Formula	Space group	Case	Method	Remark	Result
ThTlW₆S₁₀	P1	-	ML-DFT-r2SCAN	-	ion-clamped dielectric constant 11.4
Cu₂CdGeTe₂Se₂	C2	interstitial H atom	an ML model of the study of a defect (r2SCAN+rVV10, against HSE06's band edges)	further charges may be stable	energy of formation of the defect with the Fermi energy at the gap centre, in the growth limit that favours it 1.67 eV
a-Al₂O₃–Al₃La interface, with 4.5 interfacial O atoms per nm²	-	-	ML-DFT-r2SCAN	a learned potential made the glass; this method failed a lab check	effective gate work function φ_m,eff 3.41 eV
Fm-3m HfN(100) on 6H SiC(10-10)	-	-	ML-r2SCAN+rVV10	this method failed a lab check	interface separation energy 3.36 J m-2
cubic InAs(110)/tetragonal CdZnTe₂(100) [zincblende (110)] interface	-	-	ML-r2SCAN+rVV10 with HSE06 band edges	-	ΔE_v (InAs relative to CdZnTe₂) 0.18 eV
amorphous tantalum niobium oxide (Nb/(Ta+Nb) = 0.17)	-	-	ML-r2SCAN+rVV10	a learned potential made the glass	formation energy per atom -3.00 eV atom⁻¹
1L-GaSe on a CoSi₂(110) electrode	-	-	ML-r2SCAN+rVV10 with HSE06 band edges	this method failed a lab check	n-type barrier height 0.96 eV
GaAs/In₀.₃₇₅Al₀.₄₃₇₅Ga₀.₁₈₇₅P heterojunction on a (001) GaAs substrate	-	-	ML-HSE06 with spin–orbit coupling	this method failed a lab check	ΔE_c (In₀.₃₇₅Al₀.₄₃₇₅Ga₀.₁₈₇₅P relative to GaAs) 0.12 eV
LaCu₂InO₅	P1	-	ML-r2SCAN and HSE06	-	static relative permittivity 16.6
a-Y–Se–S (26 at.% Y, 64 at.% Se and 10 at.% S)	-	-	ML-r2SCAN+rVV10	a learned potential made the glass	elastic modulus (E) 37.4 GPa
BaSiBi	P21/c	(010) surface, from the bulk band edges	ML-r2SCAN+rVV10	-	ionisation energy 3.42 eV
Lu3Si5 on F-terminated diamond(111)	-	-	ML-r2SCAN with HSE06 band edges	this method failed a lab check	n-type barrier height 0.75 eV
(010)-oriented Rb₄Si₃Te₇S surface	Pm	-	ML-r2SCAN+rVV10	-	ionisation energy 4.43 eV
Nb₃Ru	P4/mmm	-	ML-DFT-r2SCAN	-	resistivity ρ at 300 K 10.7 μΩ·cm
I41/amd MoB(001) on Fm-3m GeTe(100)	-	-	ML-r2SCAN+rVV10 with HSE06 band edges	this method failed a lab check	n-type barrier height 0.26 eV
Li3Se4	P-6m2	(0001) surface	ML-DFT-r2SCAN	-	workfunction 4.54 eV
(001)-oriented HfNbN surface	P4/nmm	-	ML-RPBE	-	DFT-RPBE adsorption energy E_ads of O -0.03 eV
(114)-oriented Nb₂TiSi₂ surface	P4̄m2	-	ML-DFT-PBEsol	-	workfunction 4.23 eV
monolayer phosphorene on Rh(110)	-	-	ML-r2SCAN+rVV10	-	unrelaxed interfacial cleavage energy 5.04 J m-2
ordered Li₁₂Ge₂Se₂.₅S₂.₅	I4mm	-	ML-QSGW	-	predicted bandgap energy 2.64 eV
NiAl(110) on N-ended Ti3AlN(111) (antiperovskite structure)	-	-	ML-r2SCAN+rVV10	this method failed a lab check	work of interfacial separation per unit area 3.14 J m-2
In₀.₆₈₇₅Ga₀.₃₁₂₅As/In₀.₉₃₇₅Ga₀.₀₆₂₅As heterojunction on a (001) InP₀.₉₃₇₅Sb₀.₀₆₂₅ substrate	-	-	ML-HSE06 with spin–orbit coupling	this method failed a lab check	ΔE_c (In₀.₉₃₇₅Ga₀.₀₆₂₅As relative to In₀.₆₈₇₅Ga₀.₃₁₂₅As) -0.06 eV
a-La₀.₃₅Si₀.₃₅Zr₀.₃Ox	-	-	ML-r2SCAN+rVV10	a learned potential made the glass	volumetric mass density 4.84 g cm⁻³
MgSe	R3m	-	ML-HSE06+D3	-	formation energy from the elements -1.41 eV atom⁻¹